Surrogate-model predictions

Within estimated HSE06, B replacing a Hf atom next to Ba in place of one Zr atom in Hf0.5Zr0.5O2 in hafnia's polar orthorhombic form, with Hf and Zr in alternate (001) planes is found to have a Fermi-level-dependent binding energy at the host's own trapped hole's level of 1.55 eV.
One Cu atom in an interstitial position immediately neighbouring one Mg atom in place of a host Si atom in α-quartz SiO2 was studied in estimated HSE06, where its stabilization energy of the pair in Mg_Si(-1) + Cu_i(+1) → Mg_Si–Cu_i(0) equals 2.7 eV.
Within ML-estimated HSE06, Ag on Ga's site next to Si on Ga's site in β-Ga2O3 is found to have an energy lowering upon pairing, Ag_Ga(-1) + Si_Ga(+1) → Ag_Ga–Si_Ga(0) of 0.69 eV.
The N interstitial in charge state -1 in hafnon, HfSiO4 was studied in surrogate r2SCAN, where its rate-limiting migration barrier equals 1.27 eV.
A complex of an As atom occupying a Hf site and an In atom occupying a Hf site in monoclinic HfO2 was studied in surrogate HSE06, where its energy lowering upon pairing, As_Hf(-1) + In_Hf(-1) → As_Hf–In_Hf(-2) equals -0.02 eV.
I substituting for O as a nearest neighbour of one Be atom in an interstitial position in monoclinic ZrO2 (space group P21/c) was studied in ML-HSE06 (remark: shallow levels aren't counted), where its +5/+3 level, VBM-referenced equals 0.45 eV.
One Zr atom in place of a host Si atom next to Mn on the Si sublattice in β-Si3N4 was studied in surrogate HSE06, where its complex binding energy with E_F at the conduction band's bottom equals -1.2 eV.
A vacancy of O next to interstitial Cr in rutile TiO2 (space group P42/mnm) was studied in ML-HSE06, where its binding energy (positive if they attract) (v_O(+2) + Cr_i(+3) → v_O–Cr_i(+5)) equals 0.07 eV.
The 1NN complex of N occupying one O site with Te substituting for O in rutile GeO2 was studied in ML-estimated HSE06 (remark: shallow levels aren't counted), where its +2/+1 level relative to the VBM equals 1.23 eV.
Within estimated HSE06, F at a site normally held by O paired with the Se_O substitutional defect at nearest-neighbour distance in bixbyite Sc2O3 is found to have a complex binding energy with E_F at mid-gap of 0.26 eV.
The nearest-neighbour pair of Li on the Al sublattice and one Sn atom in place of a host Al atom in wurtzite AlN was studied in ML-predicted HSE06, where its binding energy for Li_Al(-2) + Sn_Al(+1) → Li_Al–Sn_Al(-1) equals 1.21 eV.
Ca at an Al site next to an Al interstitial in α-Al2O3 was studied in ML-estimated HSE06 (remark: shallow levels aren't counted), where its 0/-2 level below the conduction band minimum equals 0.15 eV.
As on O's site next to C on Si's site in ZrSiO4 (space group I41/amd) was studied in ML-predicted HSE06 (remark: shallow levels aren't counted), where its ε(+5/+3) referenced to the valence band edge equals 1.06 eV.
Within ML-estimated HSE06, As on N's site next to Re on Ga's site in wurtzite GaN (space group P63mc) is found to have a binding energy evaluated at the conduction band's bottom of 0.63 eV.
Within ML-estimated r2SCAN, Nb(C) diffusing via V(C) carrying total charge 0 in diamond is found to have an activation energy for migration of 8.81 eV.
Within ML-predicted HSE06, vacancy-mediated La_Si (V_Si partner) in charge state -2 in 4H-SiC is found to have a migration barrier of 3.87 eV.
Within ML-HSE06, a Fe atom at an interstitial site paired with a Ni_i interstitial in bixbyite Y2O3 (remark: shallow levels aren't counted) is found to have a transition level above valence band (0/-1) of 5.31 eV.
Within ML-predicted HSE06, La on the W sublattice directly beside S at a site normally held by Se in bulk 2H-WSe2 (remark: shallow levels aren't counted) is found to have a ε(-1/-2) above the valence band maximum of 1.04 eV.
Within ML-estimated HSE06, C on Mg's site next to Sr on Mg's site in periclase (MgO) (remark: shallow levels aren't counted) is found to have a -3/-5 level, VBM-referenced of 6.32 eV.
Within estimated HSE06, a vacancy of Si next to interstitial Mn in diamond cubic Si (space group Fd-3m) (remark: shallow levels aren't counted) is found to have a transition level below conduction band (0/-1) of 0.25 eV.
A complex of Ge replacing a Cu atom and a F atom at an interstitial site in cuprite Cu2O was studied in surrogate HSE06, where its binding energy for E_F pinned at the conduction band's bottom equals 0.14 eV.
Ag on In's site next to Sb on Ga's site in InGaZnO4 (space group P2/m) (an ordered alloy) was studied in surrogate HSE06, where its binding energy at E_F = the valence band's top equals -0.21 eV.
Within surrogate r2SCAN, Co_i, q = 0 in SiGe, ordered as zinc blende (the real alloy is random) is found to have a migration energy of 0.39 eV.
Interstitial Co in the +1 charge state in zinc-blende CdTe was studied in ML-r2SCAN, where its rate-limiting migration barrier equals 0.43 eV.